# Surrogate-model predictions for real and hypothetical materials

Calculations on orthorhombic Zn2CuF5 in Cmcm with ML-r²SCAN0 yield a density of 4.87 g/cm³.

With ML-r2SCAN, we obtain for CaW2O7 in C2 a density of 6.05 g/cm³.